Surrogate-model predictions

Calculations on a cubic Fe(111)/cubic Mo₃Ga(100) stack with surrogate r²SCAN+rVV10 yield a work of separation of 4.67 J/m².